At the ML-DFT-r2SCAN level, amorphous Se-Ge-Ti (33 at.% Ge and 24 at.% Ti, balance Se) (remark: a learned potential made the glass) shows a static dielectric constant of 21.3.
At the ML-DFT-r2SCAN level, non-crystalline Si-In-O (cation ratio Si:In = 69:31) (remark: a learned potential made the glass) shows a static dielectric constant of 6.67.
According to ML-DFT-r2SCAN, a NiB contact to β-Ga2O3 (001) has an interface energy of 1.25 J/m².
At the ML-DFT-r2SCAN level, Sr3Sn2B2 (I4/mmm) shows an estimated band gap of 0.00 eV.
According to ML-r2SCAN+rVV10, a Rh (111)/YSi (111) (CrB type) stack (remark: this method failed a lab check) has a work of separation of 4.07 J/m².
At the ML-DFT-r2SCAN level, LiSbO3 (lithium metaantimonate) (R-3) shows a static dielectric constant of 10.2.
At the ML-r2SCAN+rVV10 with HSE06 band edges level, cubic LaZn (100)/hexagonal BN (0001) (remark: this method failed a lab check) shows an electron barrier of 1.37 eV.
According to ML-DFT-HSE06, a (110)-oriented AgPtGaO4 surface (Imma) (from the bulk band edges) has an ionization energy of 6.14 eV.
According to ML-PBEsol with spin–orbit coupling, SrLi7In7Ga7 (I4mm) has a phonon-limited resistivity at 300 K of 28.1 μΩ cm.
At the ML-DFT-r2SCAN level, neutral V_Rh in Co3Rh4 (I4/mmm) (Rh-rich) shows a formation energy of 1.65 eV.
At the ML-r2SCAN+rVV10 level, AlCrO4F (P4_122) shows a bulk modulus of 71 GPa.
At the ML-DFT-PBEsol level, Zn2Si (Fm-3m) shows a shear modulus of 26.7 GPa.
At the ML-r2SCAN+rVV10 with HSE06 band edges level, Pm-3m HoTl(110) on Pnma La2TiO5(010) (remark: this method failed a lab check; 4f levels left out) shows an electron barrier of 0.56 eV.
According to ML-r2SCAN+rVV10, amorphous Si39.5Al2.5O8.1N49.8 (remark: a learned potential made the glass) has a Young's modulus of 238 GPa.
At the ML-r2SCAN+rVV10 level, a (010)-oriented LiVP2S6 surface (P2/c) (from the bulk band edges) shows an ionization energy of 6.01 eV.
According to ML-DFT-r2SCAN, the (001) surface of CuAuAl2Se4 (I-42m) has an ionization energy of 5.18 eV.